Machine-learning estimates, not calculations

The Fᵢ-Sc_C associate in carbon (C) (space group Fd-3m) was studied in ML-predicted HSE06 (remark: shallow levels aren't counted), where its (-1/0) defect level above the top of the valence band equals 2.01 eV.
The As_O-As_O associate in alpha-alumina was studied in estimated HSE06 (remark: shallow levels aren't counted), where its (-1/0) defect level above the top of the valence band equals 4.58 eV.
Within ML-predicted HSE06, Nb on Zr's site next to Nb on Zr's site in monoclinic ZrO2 (space group P21/c) (remark: shallow levels aren't counted) is found to have a (+1/+2) defect level above the top of the valence band of 3.6 eV.
The Ni_Hf-N_O associate in monoclinic hafnium oxide (space group P2₁/c) was studied in estimated HSE06 (remark: shallow levels aren't counted), where its (0/+1) defect level above the top of the valence band equals 2.38 eV.
The La_Al-Hf_Al associate in wurtzite aluminum nitride was studied in ML-estimated HSE06 (remark: shallow levels aren't counted), where its (-1/0) defect level above the top of the valence band equals 5.22 eV.
Within ML-estimated HSE06, the Sc_Si-Cd_Si associate in low quartz (silica) (remark: shallow levels aren't counted) is found to have a (-3/-2) defect level above the top of the valence band of 4.39 eV.
Within ML-predicted HSE06, the Crᵢ-Cᵢ associate in diamond cubic silicon (space group Fd-3m) (remark: shallow levels aren't counted) is found to have a (0/+1) defect level above the top of the valence band of 0.25 eV.
Within estimated HSE06, the Kᵢ-Fe_Ga associate in hexagonal gallium nitride (remark: shallow levels aren't counted) is found to have a (0/+1) defect level above the top of the valence band of 2.07 eV.